# Surrogate-model predictions for real and hypothetical materials

ML-r2SCAN+rVV10 run on monoclinic CsBSe2 (space group C2/c, no. 15) finished: formation enthalpy = -0.81 eV/atom
ML-r2SCAN+D3 run on amorphous Se49As40Ge11 (remark: a learned potential made the glass) finished: estimated bandgap without tail states = 1.63 eV
ML-r2SCAN meta-GGA run on Ba3LaMg2Si2Pd4 (space group Fm-3m), (111) surface finished: surface energy = 0.59 J/m2
ML-r2SCAN meta-GGA run on amorphous SiO2/HfO2 with an oxide layer of 75% Gd and 25% Ga (remark: a learned potential made the glass; this method failed a lab check; the HfO2 is largely crystalline) finished: shift in threshold voltage = -0.345 V
an ML model of a learned potential run on amorphous Se71Si16Ge13 finished: volumetric mass density = 3.44 g/cm^3
ML-HSE06+SOC run on interface of CdSeTe (12.5% Te) with InAlAs (75% In) (substrate: InP(110)) (remark: this method failed a lab check) finished: valence band lineup (first layer measured from the second layer) = -0.45 eV
ML-r2SCAN meta-GGA run on amorphous Fe71Co13B12Si4 (remark: a learned potential made the glass) finished: formation energy = 0.03 eV/atom
ML-r2SCAN meta-GGA run on orthorhombic HfAlScBeO6 (space group Pna2_1, no. 33), temperature: 300 finished: mean κ_lat at 300 K with no phonon–isotope scattering (r2SCAN phonon BTE) = 6.5 W/mK
ML-r2SCAN meta-GGA run on monoclinic Be4PS2Br (space group Pc, no. 7) finished: estimated bandgap energy = 3.19 eV
ML-r2SCAN+rVV10 with HSE06 band edges run on film of rhombohedral RbHoSe2(10-11) on orthorhombic PrScO3(100) (remark: 4f levels left out) finished: valence band lineup (film measured from the substrate) = 1.96 eV
ML-r2SCAN meta-GGA run on Fr2(HF2)F2 (space group P4/mmm) finished: CBM effective mass = 10.6 mₑ
ML-r2SCAN meta-GGA run on orthorhombic Pt3PdV2 (space group Cmmm, no. 65), (010) facet finished: surface energy = 2.09 J/m2
ML-r2SCAN meta-GGA run on hexagonal PtNi3CaB (space group P6/mmm, no. 191) finished: bulk modulus B_0 = 157 GPa
ML-r2SCAN+D3 run on amorphous Te61Ge21As8Se6Si4 (remark: a learned potential made the glass) finished: formation energy = 0.05 eV/atom
ML-r2SCAN meta-GGA run on tetragonal AlGa2Fe5 (space group I4/mmm, no. 139) finished: Drude plasma energy ħΩ_p = 4.54 eV
ML-r2SCAN meta-GGA run on monoclinic ZnMg2Se2S (space group P2_1, no. 4), (011) facet, from the bulk band edges finished: ionization potential = 6.53 eV